# Neural-network predictions for real and hypothetical materials (not calculations)

compound  functional  remark  result
melt-quenched amorphous As44Ge6Se34S16  ML-HSE06  a learned potential made the glass  predicted band gap excluding tail states 2.22 eV
melt-quenched amorphous Si0.57Al0.43O1.148N0.425  ML-r²SCAN  a learned potential made the glass  predicted band gap including tail states 3.66 eV
melt-quenched amorphous Si0.82Ta0.09Sc0.09O1.455N0.364  ML-r²SCAN  a learned potential made the glass  predicted band gap including tail states 3.04 eV
melt-quenched amorphous As27Ge15S58  ML-HSE06  a learned potential made the glass  predicted band gap excluding tail states 2.79 eV
melt-quenched amorphous Si0.58Ta0.21Al0.21O1.063N0.624  ML-HSE06  a learned potential made the glass  predicted band gap including tail states 3.51 eV
melt-quenched amorphous As35Te32Si10S23  ML-r²SCAN+D3  a learned potential made the glass  predicted band gap excluding tail states 1.39 eV
amorphous S54Sc46 oxide  ML-r²SCAN  a learned potential made the glass  predicted band gap including tail states 4.02 eV
melt-quenched amorphous Si15Ga5S56Se24  ML-HSE06  a learned potential made the glass  predicted band gap excluding tail states 2.68 eV
melt-quenched amorphous Sb16Si19Se4Te61  ML-r²SCAN+D3  a learned potential made the glass  predicted band gap excluding tail states 1.26 eV
melt-quenched amorphous 62.1SiO2–24.1Ta2O5–13.8Sc2O3 (mol%)  ML-r²SCAN  a learned potential made the glass  predicted band gap including tail states 3.96 eV
melt-quenched amorphous Te19As18Se63  ML-r²SCAN+D3  a learned potential made the glass  predicted band gap excluding tail states 1.36 eV
melt-quenched amorphous Ga4Ge6Se90  ML-r²SCAN+D3  a learned potential made the glass  predicted band gap excluding tail states 1.58 eV
melt-quenched amorphous Ge22Sb33S45  ML-HSE06  a learned potential made the glass  predicted band gap excluding tail states 1.78 eV
melt-quenched amorphous 56MgO–44SiO2 (mol%)  ML-HSE06  a learned potential made the glass  predicted band gap including tail states 5.31 eV
melt-quenched amorphous As32Ge4Se54S10  ML-HSE06  a learned potential made the glass  predicted band gap excluding tail states 2.30 eV
amorphous Si73Sc20Mg7 oxide  ML-r²SCAN  a learned potential made the glass  predicted band gap including tail states 4.38 eV
melt-quenched amorphous Sb22Ge78  ML-HSE06  a learned potential made the glass  predicted band gap excluding tail states 1.38 eV
melt-quenched amorphous 63.2SiO2–33.2TiO2–3.6Sc2O3 (mol%)  ML-HSE06  a learned potential made the glass  predicted band gap including tail states 4.63 eV
amorphous Al79Sb21 oxide  ML-r²SCAN  a learned potential made the glass  predicted band gap including tail states 3.34 eV
melt-quenched amorphous 52.9Al2O3–31.9SiO2–15.1La2O3 (mol%)  ML-r²SCAN  a learned potential made the glass  predicted band gap including tail states 4.25 eV
melt-quenched amorphous Si0.76Sc0.24O1.586N0.196  ML-r²SCAN  a learned potential made the glass  predicted band gap including tail states 3.63 eV
amorphous Si55Y40Ta5 oxynitride with 14% N  ML-HSE06  a learned potential made the glass  predicted band gap including tail states 4.70 eV
melt-quenched amorphous 50.4Al2O3–17.7Sc2O3–23SiO2–8.8Y2O3 (mol%)  ML-r²SCAN  a learned potential made the glass  predicted band gap including tail states 4.31 eV
melt-quenched amorphous As27Si25Se27Te21  ML-HSE06  a learned potential made the glass  predicted band gap excluding tail states 2.02 eV